Approximate values from a learned model:

## Al₀.₂₅Ga₀.₇₅As₀.₀₆₂₅Sb₀.₉₃₇₅–AlSb heterointerface, (001) orientation, at the in-plane lattice constant of InAs
ML-HSE06 + spin-orbit coupling results
remark: this method failed a lab check
VBO (Al₀.₂₅Ga₀.₇₅As₀.₀₆₂₅Sb₀.₉₃₇₅ − AlSb): 0.30 eV

## Na₃P₄ (space group R3̄c), (011̄2) face, from the bulk band edges
ML-r2SCAN+rVV10 results
ionization energy: 3.62 eV

## Y2C on 3C-SiC(110)
ML-r2SCAN with HSE06 band edges results
remark: this method failed a lab check
n-type Schottky barrier: 0.71 eV

## BaGe₆ deposited on AlN(0001)
ML-r2SCAN with HSE06 band edges results
remark: this method failed a lab check
n-type Schottky barrier: 1.64 eV

## Mg₄PdSn₃ (space group P4/mmm)
ML-r²SCAN results
G: 13.8 GPa

## ordered In₀.₅Ga₀.₅P (space group P4̄m2), Sn atom occupying an In lattice site (Sn_In)
ML-r2SCAN with HSE06 band edges results
remark: further charges may be stable
(+1/0) CTL above the VBM: 1.74 eV

## amorphous Ti₂₁.₄Ga₁₄.₃O₆₄.₃
ML-HSE results
remark: a learned potential made the glass
estimated Eg (with band tails): 4.05 eV

## Li₅Mn₉TiO₂₀ (space group P1)
ML-r2SCAN+U results
G: 60 GPa

## Be₂Fe deposited on InGaAs₂(001)
ML-r2SCAN with HSE06 band edges results
remark: this method failed a lab check
n-type Schottky barrier: -0.15 eV

## PtRh₅S₈ (space group F4̄3m)
ML-r²SCAN results
room-temperature resistivity: 127 uOhm cm

## Cu3BeO4 (space group I-42m), Be on Cu's site, in the growth that favours it most
ML-r2SCAN with HSE06 band edges results
remark: further charges may be stable
formation energy with the Fermi level at midgap: 0.85 eV

## ML PtSe₂ on a NiTe₂ electrode
ML-r2SCAN+rVV10 with HSE06 band edges results
remark: this method failed a lab check
n-type Schottky barrier: 0.68 eV